ML estimates for known or invented materials (not first-principles results).

Compound & Theory & Remark & Hole barrier from the first layer into the second [eV] \\
\hline
GaAs–In0.125Ga0.875As0.4375P0.5625 heterointerface, coherently strained to (110)-oriented Ge & ML-HSE06 with spin–orbit coupling & this method failed a lab check & 0.20 \\
Zn0.625Mg0.375S0.9375Te0.0625–ZnSe1−xTex (x = 0.25) heterointerface, coherently strained to (110)-oriented Ge & ML-HSE06 with spin–orbit coupling & this method failed a lab check & -0.91 \\